Values estimated by a neural network for materials that may not exist.

[ML-r²SCAN+rVV10 and r²SCAN] ZrGeSeS3 [Cmc21, orthorhombic]: maximum longitudinal piezoelectric voltage coefficient = 40 mV m/N
[ML-r2SCAN meta-GGA] RbZn2BO3Br2 [R32, rhombohedral]: maximum longitudinal piezoelectric voltage coefficient = 56 mV m/N
[ML-r2SCAN meta-GGA] GaLuP2 [P-4m2]: maximum longitudinal piezoelectric voltage coefficient = 26 mV m/N
[ML-r2SCAN meta-GGA] SnZnCo2S4 [I-4, tetragonal]: maximum longitudinal piezoelectric voltage coefficient = 24 mV m/N
[ML-r2SCAN meta-GGA] SnTl2CaO6 [R3, rhombohedral]: maximum longitudinal piezoelectric voltage coefficient = 30 mV m/N
[ML-r2SCAN meta-GGA] AgZn2BO3Br2 [R32, rhombohedral]: maximum longitudinal piezoelectric voltage coefficient = 48 mV m/N
[ML-r²SCAN+U and HSE06] HgFe3S4 [P-43m, cubic]: maximum longitudinal piezoelectric voltage coefficient = 49 mV m/N
[ML-r²SCAN+rVV10 and r²SCAN] zirconium(IV) fluoride [P212121, orthorhombic]: maximum longitudinal piezoelectric voltage coefficient = 8 mV m/N
[ML-r²SCAN+rVV10 and r²SCAN] dithallium tritelluride [I41md, tetragonal]: maximum longitudinal piezoelectric voltage coefficient = 166 mV m/N
[ML-r²SCAN+rVV10 and r²SCAN] Ge3MoSe2S6 [P-6m2, hexagonal]: maximum longitudinal piezoelectric voltage coefficient = 10 mV m/N
[ML-r2SCAN meta-GGA] NaSbB2O6 [Cc, monoclinic]: maximum longitudinal piezoelectric voltage coefficient = 63 mV m/N
[ML-r²SCAN and HSE06] WMnZn2N4 [I-42m, tetragonal]: maximum longitudinal piezoelectric voltage coefficient = 19 mV m/N
[ML-r2SCAN meta-GGA] KZn2(AlO3)Br2 [R32]: maximum longitudinal piezoelectric voltage coefficient = 62 mV m/N
[ML-r2SCAN meta-GGA] Sc6Sr4Ba2O15 [Cc, monoclinic]: maximum longitudinal piezoelectric voltage coefficient = 20 mV m/N
[ML-r2SCAN meta-GGA] Ta2Ca3K2O9 [R32, rhombohedral]: maximum longitudinal piezoelectric voltage coefficient = 24 mV m/N
[ML-r2SCAN meta-GGA] NiNdSb [F-43m, cubic]: maximum longitudinal piezoelectric voltage coefficient = 32 mV m/N
[ML-r2SCAN meta-GGA] HfRhSb [F-43m]: maximum longitudinal piezoelectric voltage coefficient = 10 mV m/N
[ML-r²SCAN+rVV10 and r²SCAN] Cd2BeSe2S [Cmc21]: maximum longitudinal piezoelectric voltage coefficient = 50 mV m/N
[ML-r2SCAN meta-GGA] SnZnLi2SeS3 [P1, triclinic]: maximum longitudinal piezoelectric voltage coefficient = 72 mV m/N
[ML-r²SCAN and HSE06] RbH2AsO3Se [Cm]: maximum longitudinal piezoelectric voltage coefficient = 171 mV m/N
[ML-r2SCAN meta-GGA] In5As3S3 [Pmm2, orthorhombic]: maximum longitudinal piezoelectric voltage coefficient = 73 mV m/N
[ML-r2SCAN meta-GGA] magnesium zirconium trioxide [R3c, rhombohedral]: maximum longitudinal piezoelectric voltage coefficient = 29 mV m/N
[ML-r²SCAN and HSE06] GaEu3O6 [Cmc21, orthorhombic]: maximum longitudinal piezoelectric voltage coefficient = 12 mV m/N
[ML-r²SCAN and HSE06] KLi(CO3)F [Pmc21]: maximum longitudinal piezoelectric voltage coefficient = 136 mV m/N
[ML-r2SCAN meta-GGA] GeTa(PO4)3 [R3c]: maximum longitudinal piezoelectric voltage coefficient = 19 mV m/N
[ML-r²SCAN+rVV10 and r²SCAN] ordered Sn0.875Ge0.125Sb [F-43m, cubic]: maximum longitudinal piezoelectric voltage coefficient = 13 mV m/N
[ML-r2SCAN meta-GGA] La2Sr2O5 [Ima2, orthorhombic]: maximum longitudinal piezoelectric voltage coefficient = 53 mV m/N
[ML-r2SCAN meta-GGA] Mg2LiS3 [Fdd2, orthorhombic]: maximum longitudinal piezoelectric voltage coefficient = 87 mV m/N
[ML-r²SCAN+rVV10 and r²SCAN] Al2Ag2Te3S [C2, monoclinic]: maximum longitudinal piezoelectric voltage coefficient = 53 mV m/N
[ML-r²SCAN+rVV10 and r²SCAN] Ho4Te3Se3 [Cm]: maximum longitudinal piezoelectric voltage coefficient = 23 mV m/N
[ML-r²SCAN and PBEsol+U] Ba3Sr2CaFe2N6 [R3m]: maximum longitudinal piezoelectric voltage coefficient = 39 mV m/N